ML-r2SCAN and r2SCAN+rVV10 predicts that TlGdSe4 in P4/nbm has a static relative permittivity of 17.8.
ML-r2SCAN+U and HSE06 gives monoclinic In3Mn6SiTe3S18O8 in P21, monoclinic a static relative permittivity of 9.9.
ML-r2SCAN meta-GGA gives Sr3Ga2F12 in P4/mbm a static relative permittivity of 8.4.
ML-r2SCAN meta-GGA gives orthorhombic InMgYS4 in Imma, orthorhombic a static relative permittivity of 12.3.
ML-r2SCAN meta-GGA gives cubic ScMgAg3Se4 in P-43m, cubic a static relative permittivity of 8.1.
ML-r2SCAN+U, with HSE06's ε∞ predicts that orthorhombic TiNiRb2O4 in Pbcm, orthorhombic has a static relative permittivity of 9.0.
ML-r2SCAN and r2SCAN+rVV10 predicts that ZnScGaOS3 in P1 has a static relative permittivity of 11.4.
ML-r2SCAN meta-GGA predicts that orthorhombic CsScSe2O6 in Pnma, orthorhombic has a static relative permittivity of 9.0.